Estimates, from a fitted model

For each compound: ML-estimated thermal conductivity [W/(cm K)]; ML-estimated mean atomic volume [Å³]; ML-estimated θ_D [kelvin]; ML-estimated enthalpy of formation [eV/atom]
Zr2InAs3, 0.070, 21.4, 290, -0.89
Mg2Ge0.41Si0.59, 0.0402, 21.4, 530, -0.30
B2Se3, 0.087, 22.0, 200, -0.23
KRbAg2IBr3, 0.00263, 33.3, 120, -1.18
KLuSe2, 0.0295, 27.7, 230, -1.94
Tb2Se3, 0.0136, 24.7, 240, -2.11
CdSi0.7Ge0.3As2, 0.0301, 23.9, 260, -0.17
Sm2S2O (#14), 0.0216, 20.4, 300, -2.94
Tl2SiNO3S0.2Se0.8F3, 0.0075, 16.83, 190, -1.76
AgLi3Te2, 0.0128, 22.9, 210, -0.90
Ca0.91Gd0.0122F2.09, 0.055, 13.40, 490, -4.19
Cu2GeSe0.25S2.75, 0.0141, 18.82, 320, -0.38
LaSbPO, 0.0472, 21.9, 260, -1.92
K8SiSb4 (Fd-3m), 0.0076, 38.0, 170, -0.53
V3GaO9, 0.0315, 14.23, 400, -2.28
K2Tm2Bi2Se4S3, 0.0081, 27.4, 200, -1.34
SmGd (#166), 0.074, 32.9, 160, -0.05
Y2S2Te, 0.0272, 28.1, 250, -2.16
K3HoSb2, 0.0105, 37.3, 170, -0.72
Ca2.9Fe0.1Al2Si3O12H0.28, 0.058, 10.37, 810, -3.37
VAg3Se4, 0.0075, 26.4, 150, -0.34
Ta2Ti3Si2O15, 0.0290, 12.50, 520, -3.15
CaZr2N2O2, 0.0466, 12.47, 560, -2.70
InSiS3, 0.0161, 22.2, 250, -0.77